Approximate values: calculated results with some random noise added.

Here the segregation energy (from the interior of GaAs) for In0.25Ga0.75As on (001) GaAs with N substitution for As at the interface (0.78·10¹⁴ at./cm²) is given by approximate DFT (r2SCAN) as -0.2 eV.
Method: approximate DFT (r2SCAN); property: segregation energy (from the interior of In0.25Ga0.75As); structure: In0.25Ga0.75As on (001) GaAs with O substitution for As at the interface (1.56·10¹⁴ at./cm²); value: about 0.05 eV.
For the segregation energy (from the interior of Si0.75Ge0.25) of S incorporated on Ge or Si sites at the boundary between the Si0.75Ge0.25 layer and the underlying Si(110) (1.19·10¹⁴ at./cm²) (remark: the alloy is an ordered stand-in), approximate hybrid DFT (HSE06) yields about 0.03 eV.
The approximate DFT (r2SCAN) data give the segregation energy (from the interior of Al0.25Ga0.75As) for Sb in place of As at the interface of Al0.25Ga0.75As on GaAs(001) (0.78×10¹⁴ per cm²) as about 0.0 eV.
The approximate DFT (r2SCAN) data give the segregation energy (from the interior of Al0.25Ga0.75As) for indium substituted for aluminum or gallium at the interface between Al0.25Ga0.75As and the GaAs(001) substrate (0.78·10¹⁴ at./cm²) as 0.02 eV.
The segregation energy (from the interior of Si0.5Ge0.5) that approximate hybrid DFT (HSE06) assigns to interfacial H_i in Si0.5Ge0.5/Si(001) (1.69·10¹⁴ at./cm²) (remark: the alloy is an ordered stand-in) is -0.1 eV.
Going by approximate hybrid DFT (HSE06), the segregation energy (from the interior of Ge) for S incorporated on Ge or Si sites at the boundary between the Ge layer and the underlying Si(110) (1.59·10¹⁴ at./cm²) should be about -0.1 eV.
This section concerns indium substituted for aluminum or gallium at the interface between Al0.25Ga0.75N and the GaN(0001) substrate (2.85·10¹⁴ at./cm²), whose segregation energy (from the interior of GaN) in approximate DFT (r2SCAN) is about 0.0 eV.
For In incorporated on Ge or Si sites at the boundary between the Si0.5Ge0.5 layer and the underlying Si(001) (1.69·10¹⁴ at./cm²) (remark: the alloy is an ordered stand-in), we find the approximate DFT (r2SCAN) segregation energy (from the interior of Si) to be about -0.23 eV.
Within the approximate hybrid DFT (HSE06) approximation, the segregation energy (from the interior of In0.5Al0.5As) for Si substituting for Al, Ga or In at the In0.5Al0.5As/In0.5Ga0.5As(001) interface (1.44·10¹⁴ at./cm²) takes the value about -0.22 eV.
For the segregation energy (from the interior of Si0.5Ge0.5) of Si0.5Ge0.5 on Ge(001) with a substitutional B impurity (Ge or Si site) at the interface (0.78·10¹⁴ at./cm²) (remark: the alloy is an ordered stand-in), approximate DFT (r2SCAN) yields about -0.25 eV.
Result for interfacial Na_i in Si0.5Ge0.5/Ge(001) (0.78·10¹⁴ at./cm²) (remark: the alloy is an ordered stand-in), approximate DFT (r2SCAN) level, segregation energy (from the interior of Ge): -0.1 eV.
The approximate hybrid DFT (HSE06) data give the segregation energy (from the interior of Si) for O as an interstitial at the interface of Si0.5Ge0.5 on Si(110) (1.19×10¹⁴ per cm²) (remark: the alloy is an ordered stand-in) as about -0.22 eV.
